A fitted model's guesses for possibly hypothetical materials (not first-principles results).

Formula	Space group	Functional	Remark	Ferromagnetic stabilization energy relative to the lowest competing magnetic order [meV per magnetic atom]
triclinic Ag1 Mo3 O16 P3	No. 2	ML-r2SCAN+U	-	-2
Na6Mn4Te9	P-3m1	ML-DFT (r2SCAN)	-	13
monoclinic Cr3 Ga12 Mn2	No. 14	ML-r2SCAN+U	-	-51
triclinic Ni3 O11 Se2 Ti1	No. 1	ML-r2SCAN+U	-	-9
tetragonal Ga3 Mn3 Ru2	No. 123	ML-DFT (r2SCAN)	-	-83
monoclinic F1 Fe1 Fr2 I5 Sr1	No. 8	ML-r2SCAN+U	-	-1
orthorhombic B2 Cu5 Ge1 O10	No. 62	ML-r2SCAN+U	-	-13
rhombohedral Ag2 Ni17	No. 166	ML-DFT (r2SCAN)	-	17
Fe2W2O9	C2/c	ML-r2SCAN+U	-	-112
monoclinic Co2 Fe3 Po5	No. 3	ML-DFT (r2SCAN)	-	-54
orthorhombic Ni1 O8 Sr2 Ta2	No. 38	ML-DFT (r2SCAN)	-	-11
cubic F24 Mn8 O1 Te1 Tl12	No. 217	ML-r2SCAN+U	-	-11
tetragonal B1 Hf1 Ir1 Ni7 Zn1	No. 127	ML-DFT (r2SCAN)	-	2
orthorhombic Be1 Eu1 Lu2 O5	No. 62	ML-DFT (r2SCAN)	-	-2
monoclinic Mg3 Mn2 O6	No. 12	ML-r2SCAN+U	-	-22
triclinic Mg15 Pt40 Re1	No. 1	ML-DFT (r2SCAN)	-	-1
MnU2O6	P321	ML-DFT (r2SCAN)	-	-2
hexagonal Cu1 K2 O2	No. 191	ML-r2SCAN+U+rVV10	-	-1
orthorhombic Bi2 Ge1 Mn1 S6	No. 31	ML-r2SCAN+rVV10	-	-14
monoclinic Cu1 Mo1 O4	No. 13	ML-r2SCAN+U+rVV10	-	-11
cubic C1 Co3 Ir1	No. 221	ML-DFT-PBEsol	-	26
monoclinic Bi1 Cd24 Ni7 O32	No. 8	ML-DFT (r2SCAN)	-	-7
Ba6Ru2PtRh3	I4/m	ML-DFT (r2SCAN)	-	-4
tetragonal Au1 Ga1 Ni1	No. 129	ML-r2SCAN+rVV10	-	-1
orthorhombic Ni5 O8 Rh1	No. 65	ML-r2SCAN+U	-	-54
monoclinic B1 Co1 Cr2 O8 Sr2	No. 14	ML-DFT (r2SCAN)	-	-51
Sr2CuCrO3S	P4/nmm	ML-HSEsol	-	-9
orthorhombic Ba3 Mn2 O5	No. 71	ML-r2SCAN+U	-	-99
rhombohedral Dy15 Mg8 O32 Ru1	No. 166	ML-DFT (r2SCAN)	4f moments left out	0
cubic Cr1 Fe1 Ga2	No. 225	ML-DFT-PBEsol	-	38
KAgFe2S4	I-4	ML-DFT (r2SCAN)	-	-448
monoclinic Al3 In1 Mn4 O12	No. 7	ML-r2SCAN+U	-	-13